Surrogate-model predictions

With surrogate r2SCAN+rVV10, we obtain for SnO2 (101) [P42/mnm] on an AlF3 (0001) [R-3c] substrate a separation work of 1.53 J/m^2.
Calculations on YZn (111) [Pm-3m] on a K (111) [Im-3m] substrate with surrogate r2SCAN+rVV10 yield a separation work of 0.9 J/m^2.
With surrogate r2SCAN+rVV10, we obtain for MoS2 (0001) [R3m] on a SrCaGe (001) [Pnma] substrate a separation work of 0.74 J/m^2.
With surrogate r2SCAN+rVV10, we obtain for BaNbO3 (100) [Pm-3m] on a MgGeAs2 (100) [I-42d] substrate (remark: this method failed a lab check: work of separation) a separation work of 1.65 J/m^2.
With surrogate r2SCAN+rVV10, we obtain for Co2MnSi (211) [Fm-3m] on a VIr3 (100) [Pm-3m] substrate a separation work of 5.14 J/m^2.
With surrogate r2SCAN+rVV10, we obtain for Pm-3m Ba3SnO(100) on Fm-3m LaSe(100) a separation work of 0.99 J/m^2.
Calculations on TaS3 (10-1) [P21/m] on a Zr2InN (10-10) [P63/mmc] substrate with surrogate r2SCAN+rVV10 yield a separation work of 1.48 J/m^2.
With surrogate r2SCAN+rVV10, we obtain for SmRh (110) [Pm-3m] on a ScPt3 (111) [Pm-3m] substrate a separation work of 3.33 J/m^2.
With surrogate r2SCAN+rVV10, we obtain for Al3Sc(111) on WO2(100) (tugarinovite structure) (remark: this method has passed no lab check, and failed one on pairs that react) an ideal work of separation (W_sep) of 2.19 J/m^2.
Calculations on P-3m1 ZrTe2(0001) on P-3m1 La2O3(01-11) with surrogate r2SCAN+rVV10 (remark: this method failed a lab check: work of separation) yield a separation work of 0.48 J/m^2.
Calculations on Ni3Sn4 (100) [C2/m] on an Al (110) [Fm-3m] substrate with surrogate r2SCAN+rVV10 yield a separation work of 2.78 J/m^2.
Calculations on P4/mmm PdHg(110) on Pnma MoGe2(101) with surrogate r2SCAN+rVV10 yield a separation work of 2.31 J/m^2.
With surrogate r2SCAN+rVV10, we obtain for Pd3P2S8 (0001) [P-3m1] on a RbHoO2 (0001) [R-3m] substrate a separation work of 0.5 J/m^2.
With surrogate r2SCAN+rVV10, we obtain for P4/mmm Ba2Nb5O9(001) on R3m BaTiO3(11-20) (remark: this method failed a lab check: work of separation) a separation work of 1.3 J/m^2.
Calculations on K2PtCl4 (100) [P4/mmm] on a GdTaO4 (010) [P2/c] substrate with surrogate r2SCAN+rVV10 yield a separation work of 0.27 J/m^2.
With surrogate r2SCAN+rVV10, we obtain for the Ga (010)/zircon-structured HfSiO4 (101) interface (remark: this method failed a lab check: a work of adhesion's change between two substrates) an ideal work of separation (W_sep) of 1.09 J/m^2.
Calculations on Bi2O2Se (112) [I4/mmm] on a TlF (100) [Pbcm] substrate with surrogate r2SCAN+rVV10 yield a separation work of 0.35 J/m^2.
Calculations on FePt (001) [P4/mmm] on a La2O3 (01-11) [P-3m1] substrate with surrogate r2SCAN+rVV10 (remark: this method failed a lab check: work of separation) yield a separation work of 1.31 J/m^2.
Calculations on YB6 (110) [Pm-3m] on an Ag2O (110) [Pn-3m] substrate with surrogate r2SCAN+rVV10 (remark: this method failed a lab check: work of separation) yield a separation work of 2.39 J/m^2.
With surrogate r2SCAN+rVV10, we obtain for BeF2 (10-11) [P3121] on a K2Pt (110) [Fm-3m] substrate a separation work of 0.85 J/m^2.
With surrogate r2SCAN+rVV10, we obtain for Nb2GaC (0001) [P63/mmc] on a SrSb2O6 (11-20) [P-31m] substrate (remark: this method failed a lab check: work of separation) a separation work of 4.5 J/m^2.
Calculations on KLaS2 (0001) [R-3m] on a LaOS (110) [Cmce] substrate with surrogate r2SCAN+rVV10 yield a separation work of 0.8 J/m^2.
Calculations on TiC (100) [Fm-3m] on a TiPtSn (110) [F-43m] substrate with surrogate r2SCAN+rVV10 (remark: this method failed a lab check: work of separation) yield a separation work of 2.31 J/m^2.
With surrogate r2SCAN+rVV10, we obtain for Ag3Sn (001) [Pmmn] on a CrB (021) [Cmcm] substrate a separation work of 3.3 J/m^2.